zirconium aluminum oxynitride glass (Zr₀.₅₈Al₀.₄₂O₀.₈₅₈N₀.₆₂₁) was studied in ML-r²SCAN+rVV10 (remark: a learned potential made the glass), where its Young's modulus equals 155 GPa.
C₀.₅₃Nb₀.₂₄B₀.₂₃ glass (2.051 g/cc) was studied in ML-r²SCAN+rVV10 (remark: a learned potential made the glass), where its Young's modulus equals 196 GPa.
Within ML-r²SCAN+rVV10, amorphous Al95Sr5 oxynitride with 26% N (remark: a learned potential made the glass) is found to have a Young's modulus of 168 GPa.
Te₀.₆₄Y₀.₃₁Ge₀.₀₅ glass was studied in ML-r²SCAN+rVV10 (remark: a learned potential made the glass), where its Young's modulus equals 33.8 GPa.
silicon boron niobium oxynitride glass (Si₀.₈₅B₀.₀₈Nb₀.₀₇O₁.₂₆N₀.₄₉) was studied in ML-r²SCAN+rVV10 (remark: a learned potential made the glass), where its Young's modulus equals 102 GPa.
Within ML-r²SCAN+rVV10, Zr₀.₆Ba₀.₂₃B₀.₁₇O₁.₆₉ glass (remark: a learned potential made the glass) is found to have a Young's modulus of 85 GPa.
Ag₀.₃₈Se₀.₂₃Ge₀.₂₁S₀.₁₈ glass was studied in ML-r²SCAN+rVV10 (remark: a learned potential made the glass), where its Young's modulus equals 38.0 GPa.
Within ML-r²SCAN+rVV10, As₀.₅₆Te₀.₂₉Sb₀.₁₅ glass (remark: a learned potential made the glass) is found to have a Young's modulus of 24.8 GPa.
Te₀.₇Hf₀.₃Ox glass was studied in ML-r²SCAN+rVV10 (remark: a learned potential made the glass), where its Young's modulus equals 58 GPa.
Within ML-r²SCAN+rVV10, amorphous Si50N26C8H16 at 2.093 g/cm³ (remark: a learned potential made the glass) is found to have a Young's modulus of 104 GPa.
Within ML-r²SCAN+rVV10, Se₀.₆₇Te₀.₁₇Sb₀.₁₆ glass (remark: a learned potential made the glass) is found to have a Young's modulus of 16.8 GPa.
Within ML-r²SCAN+rVV10, amorphous Al50Fe47Ta3 oxide (remark: a learned potential made the glass) is found to have a Young's modulus of 128 GPa.
Within ML-r2SCAN meta-GGA, amorphous Zr46Hf28P26 (remark: a learned potential made the glass; the modulus is about 15% above a fully relaxed glass's) is found to have a Young's modulus of 123 GPa.
Within ML-r²SCAN+rVV10, hafnium tungsten oxynitride glass (Hf₀.₈W₀.₂O₀.₈₈N₀.₈₈) (remark: a learned potential made the glass) is found to have a Young's modulus of 152 GPa.
Within ML-r²SCAN+rVV10, In₀.₅₃Mg₀.₂₁Ga₀.₁₇W₀.₀₉O₁.₅₃ glass (remark: a learned potential made the glass) is found to have a Young's modulus of 105 GPa.
Within ML-r²SCAN+rVV10, hafnium aluminum oxynitride glass (Hf₀.₆₅Al₀.₃₅O₁.₃₀₅N₀.₃₄₇) (remark: a learned potential made the glass) is found to have a Young's modulus of 162 GPa.
Se₀.₅₁Te₀.₂₅Ge₀.₁₇S₀.₀₇ glass was studied in ML-r²SCAN+rVV10 (remark: a learned potential made the glass), where its Young's modulus equals 15.3 GPa.
Within ML-r²SCAN+rVV10, amorphous Sb45Se28Ge27 (remark: a learned potential made the glass) is found to have a Young's modulus of 32.0 GPa.
Within ML-r²SCAN+rVV10, Ge₀.₅₃Se₀.₂₄Y₀.₂₃ glass (remark: a learned potential made the glass) is found to have a Young's modulus of 64 GPa.
Within ML-r²SCAN+rVV10, Ta₀.₅₉P₀.₄₁Ox glass (remark: a learned potential made the glass) is found to have a Young's modulus of 74 GPa.
Within ML-r²SCAN+rVV10, Ba₀.₅₇Ge₀.₂₆Ta₀.₁₇O₁.₅₂ glass (remark: a learned potential made the glass) is found to have a Young's modulus of 49.4 GPa.
Al₀.₃₈Co₀.₃₂N₀.₁₆Si₀.₁₄ glass (2.586 g/cc) was studied in ML-r²SCAN+rVV10 (remark: a learned potential made the glass), where its Young's modulus equals 206 GPa.
Within ML-r²SCAN+rVV10, amorphous Si61Al26Y13 oxynitride with 52% N (remark: a learned potential made the glass) is found to have a Young's modulus of 164 GPa.
Within ML-r²SCAN+rVV10, amorphous B36K7Se57 (remark: a learned potential made the glass) is found to have a Young's modulus of 22.7 GPa.